Properties predicted by machine learning for materials that may not exist

With ML-r2SCAN+rVV10, we obtain for the yttrium indium telluride YInTe2 (R3m) an electron effective mass of 0.48 m0.

Calculations on C12H16Cl6P2O4V2 (P-1) with ML-r2SCAN+rVV10 yield an electron effective mass of 16.4 m0.

With ML-r2SCAN+rVV10, we obtain for Ca4S3Te (R-3m) an electron effective mass of 0.44 m0.

With ML-r2SCAN+rVV10, we obtain for Tl4HgI6 (tetrathallium mercury hexaiodide) (P4/mnc) an electron effective mass of 0.41 m0.

With ML-r2SCAN meta-GGA, we obtain for F10NaSb3 (P63) an electron effective mass of 2.02 m0.

With ML-r2SCAN+U+rVV10, we obtain for the lead manganese chloride PbMn2Cl6 (P-31m) an electron effective mass of 1.72 m0.

With ML-r2SCAN meta-GGA, we obtain for AsO12Pu2Sr2W (P1) an electron effective mass of 14.5 m0.

Calculations on the barium scandium plutonium oxide Ba3Sc2PuO9 (P-3m1) with ML-r2SCAN+U yield an electron effective mass of 22.7 m0.

Calculations on the calcium chromium tungsten oxide Ca5Cr2W3O15 (P-1) with ML-r2SCAN+U yield an electron effective mass of 1.89 m0.

Calculations on AuO8RbSe2 (C2/m) with ML-r2SCAN meta-GGA yield an electron effective mass of 2.35 m0.

Calculations on LiMg4CoF12 (C2/m) with ML-r2SCAN meta-GGA yield an electron effective mass of 41 m0.

With ML-r2SCAN+rVV10, we obtain for the lead lanthanum selenide PbLa2Se4 (I-42d) an electron effective mass of 0.64 m0.

With ML-r2SCAN meta-GGA, we obtain for the potassium manganese nickel oxide K3MnNi2O9 (P21/c) an electron effective mass of 12.9 m0.

Calculations on the barium aluminum telluride Ba2Al2Te5 (C2/c) with ML-r2SCAN+rVV10 yield an electron effective mass of 0.80 m0.

Calculations on intermetallic Sr2MgBi2 (Ibam) with ML-r2SCAN+rVV10 yield an electron effective mass of 0.28 m0.

Calculations on Gd3NaSnS7 (P63) with ML-r2SCAN meta-GGA yield an electron effective mass of 2.18 m0.